Calculated results with some random noise added

Formula & Space group & System & Method & Remark & Result \\
\hline
InGaZnO4 & P2/m & Al on Zn's site next to interstitial H, an ordered alloy & approximate hybrid DFT (HSE06) & at or just beyond a band edge in HSE06 & ε(2+/0) − Ev 2.85 eV \\
diamond cubic Si & Fd-3m & Te on Si's site & approximate hybrid DFT (HSE06) & - & ε(2+/+) − Ev 0.64 eV \\
4H-SiC & P63mc & S on C's site next to interstitial C & approximate hybrid DFT (HSE06) & S_C–C_i(+3) is lower with its parts further apart; the host may rearrange around S_C–C_i(+3); S_C–C_i(+2) is lower with its parts further apart & ε(3+/2+) − Ev 1.14 eV \\
rutile SnO2 & - & defect pair of a Zn substitutional on Sn and a N substitutional on O (Zn_Sn–N_O) & approximate hybrid DFT (HSE06) & - & ε(2+/0) − Ev 2.61 eV \\